Task: estimate the ML-r2SCAN result for Ba$_3$ScRhO$_6$ (#167) (for T = 300 K).
Answer: isotopically pure lattice thermal conductivity 6.3 W/m-K

Task: estimate the ML-r2SCAN result for Ag$_2$BeGeTe$_4$ (#82).
Answer: isotropic average of the lattice thermal conductivity tensor at 300 K without isotopic disorder (phonon Boltzmann equation, r2SCAN meta-GGA) 1.69 W/m-K

Q: What does ML-r²SCAN+rVV10 give for alpha-AgI$_3$O$_8$?
A: The isotropic average of the lattice thermal conductivity tensor at 300 K without isotopic disorder (phonon Boltzmann equation, r2SCAN meta-GGA) is 0.94 W/m-K.

Task: estimate the ML-r2SCAN result for CaWO$_4$ (#2) (for T = 300 K).
Answer: isotopically pure lattice thermal conductivity 2.11 W/m-K

Q: What does ML-r²SCAN+rVV10 give for Ba$_2$CdI$_6$ (#14) (for T = 300 K)?
A: The isotopically pure lattice thermal conductivity is 0.35 W/m-K.

Task: estimate the ML-r2SCAN result for Cu2NiW3O10 (I41/a) (at 300 K).
Answer: isotopically pure lattice thermal conductivity 1.48 W/m-K

Q: What does ML-r2SCAN give for SrBiO(BO$_3$) (#12) (for T = 300 K)?
A: The isotopically pure lattice thermal conductivity is 2.17 W/m-K.

Task: estimate the ML-r2SCAN result for VSe (#194) (for T = 300 K).
Answer: isotopically pure lattice thermal conductivity 19.9 W/m-K

Task: estimate the ML-r2SCAN result for SrUO4 (Pbcm) (at 300 K).
Answer: isotopically pure lattice thermal conductivity 3.12 W/m-K

Q: What does ML-r2SCAN give for Mg$_4$BeSi$_{10}$O$_{25}$ (#67) (for T = 300 K)?
A: The isotopically pure lattice thermal conductivity is 4.1 W/m-K.

Task: estimate the ML-r²SCAN+rVV10 result for SrBeI$_4$ (#62) (temperature: 300).
Answer: isotropic average of the lattice thermal conductivity tensor at 300 K without isotopic disorder (phonon Boltzmann equation, r2SCAN meta-GGA) 0.39 W/m-K

Q: What does ML-r2SCAN give for Hg$_3$In$_2$Se$_6$ (#146) (for T = 300 K)?
A: The isotopically pure lattice thermal conductivity is 0.48 W/m-K.

Task: estimate the ML-r2SCAN result for CuCdPtO$_4$ (#74) (for T = 300 K).
Answer: isotopically pure lattice thermal conductivity 15.3 W/m-K

Q: What does ML-r2SCAN give for Al2Si2O7 (P21/c)?
A: The isotropic average of the lattice thermal conductivity tensor at 300 K without isotopic disorder (phonon Boltzmann equation, r2SCAN meta-GGA) is 18.4 W/m-K.

Task: estimate the ML-r2SCAN result for Cd$_2$Sn$_2$AsP$_3$ (#5) (for T = 300 K).
Answer: isotopically pure lattice thermal conductivity 13.1 W/m-K

Task: estimate the ML-r²SCAN+rVV10 result for RbNaSiS3 (P-1) (at 300 K).
Answer: isotopically pure lattice thermal conductivity 0.77 W/m-K

Q: What does ML-r2SCAN give for Rb2Mg3Mo6O16 (P63/mmc) (at 300 K)?
A: The isotopically pure lattice thermal conductivity is 7.3 W/m-K.

Task: estimate the ML-r2SCAN result for Sr2HfO4 (Pbca) (temperature: 300).
Answer: isotropic average of the lattice thermal conductivity tensor at 300 K without isotopic disorder (phonon Boltzmann equation, r2SCAN meta-GGA) 3.06 W/m-K

Q: What does ML-r2SCAN give for CdInAsTe (#160)?
A: The isotropic average of the lattice thermal conductivity tensor at 300 K without isotopic disorder (phonon Boltzmann equation, r2SCAN meta-GGA) is 7.1 W/m-K.

Q: What does ML-r2SCAN give for LaZnAsO (P4/nmm) (at 300 K)?
A: The isotopically pure lattice thermal conductivity is 6.3 W/m-K.

Task: estimate the ML-r2SCAN result for Y₃MnAlS₇ (P6₃, hexagonal) (temp. 300 K).
Answer: isotopically pure lattice thermal conductivity 1.81 W/m-K

Task: estimate the ML-r2SCAN result for BaMg$_2$P$_2$ (#139) (for T = 300 K).
Answer: isotopically pure lattice thermal conductivity 3.9 W/m-K

Task: estimate the ML-r2SCAN result for Cs$_3$LiAg$_2$Bi$_2$ (#12).
Answer: isotropic average of the lattice thermal conductivity tensor at 300 K without isotopic disorder (phonon Boltzmann equation, r2SCAN meta-GGA) 0.41 W/m-K

Task: estimate the ML-r2SCAN result for Zr$_3$Cu$_3$SbSe$_6$S (#8) (for T = 300 K).
Answer: isotopically pure lattice thermal conductivity 1.81 W/m-K